Rough figures, taken from calculations and perturbed at random.

Going by approximate DFT-HSE06, the metastable Ec − ε(2-/1-) for a Sn vacancy in cassiterite (SnO2) (remark: the host may rearrange around v_Sn(-1); v_Sn can rearrange into a lower defect) should be 0.1 eV.
This section concerns Nb on Hf's site next to interstitial H in monoclinic HfO2 (P21/c), whose pairing energy (Nb_Hf¹⁺ + H_i¹⁻ ⇌ (Nb_Hf-H_i)⁰, positive = bound) in approximate DFT-r2SCAN is about 0.81 eV.
Question: For a VPt/AlN(0001) Schottky junction (remark: this method failed its lab check), what is the hole Schottky barrier in approximate r2SCAN with HSE06 band edges? Answer: about 2.3 eV.
Our approximate DFT-HSE06 estimate of the pairing energy (p-type limit, EF = Ev, positive = bound) for Zn incorporated on the Ga sublattice neighboring N incorporated on the P sublattice in cubic GaP is about 0.3 eV.
According to approximate DFT-r2SCAN, the highest transition-state energy among solute hops for migration of the N_C–V_C pair in diamond-cubic C (charge state -1, unpaired electrons: 2) (remark: If the spin changes on the way, to 0 unpaired electrons, the barrier in r2SCAN could be as low as 5.76 eV; If the spin changes on the way, to 0 unpaired electrons, the barrier in HSE06 could be as low as 6.05 eV, or lower if opposite spins part) equals about 4.3 eV.
For a system consisting of the tetragonal BaTiO3(100)/AlInAs2(100) [zincblende (110)] interface, the approximate r2SCAN+rVV10 with HSE06 band edges ΔEv (BaTiO3 relative to AlInAs2) is -2.3 eV.
In the approximate DFT-r2SCAN description of Cl hopping between interstitial positions in ordered zinc blende InGaAs2 (charge state +1), the upper bound to the energy barrier for migration in three dimensions is 1.25 eV.
In this work, the ΔE (substituting for Ge in bulk Si0.5Ge0.5, relative to the main interface site) for Sb in place of Ge or Si at the interface of Si0.5Ge0.5 on Si(111) (1.95×10¹⁴ per cm²) (remark: the alloy is an ordered stand-in) at the approximate DFT-r2SCAN level is 0.1 eV.
In approximate DFT-HSE06, the pairing energy (neutral defects, positive = bound) associated with Sc incorporated on the Al sublattice neighboring C incorporated on the N sublattice in 2H-AlN is about 0.65 eV.
Entry for C2/m In2Ge2O7(111) on P42/mmc PtS(110): approximate r2SCAN+rVV10 with HSE06 band edges ΔEc (In2Ge2O7 relative to PtS) = -0.39 eV.
The short answer is that the approximate r2SCAN+rVV10 work of separation for polar orthorhombic ZrO2(110) covered by Ta6S(100) (remark: this method failed a lab check: work of separation) is 2.46 J m-2.
Applied to monolayer HfSeS stacked on monolayer MoSe2 (remark: this method failed a lab check: barrier for holes), approximate r2SCAN+rVV10 with HSE06 band edges gives the ΔEv (MoSe2 relative to HfSeS) as 0.45 eV.
With approximate PBE0, the ε(2-/0) − Ev for the O interstitial neighboring C incorporated on the Si sublattice in β-Si3N4 (P63/m) (remark: C_Si–O_i(0) can rearrange into a lower defect; C_Si–O_i can rearrange into a lower defect) is 2.95 eV.
If approximate r2SCAN (VASP, relaxed, k points: 4) is used for P substituting for Si in plane 5 (site 1, 4 Si neighbors) at the a-Ti0.33Si0.67/Si interface, sample 1, the resulting ΦBn shift is -0.89 eV.
Next is the Ga0.75In0.25P–Ga0.625In0.375P heterointerface, coherently strained to (001)-oriented GaAs, where approximate HSE06 with spin–orbit coupling puts the ΔEv (In0.25Ga0.75P relative to In0.375Ga0.625P) at 0.2 eV.
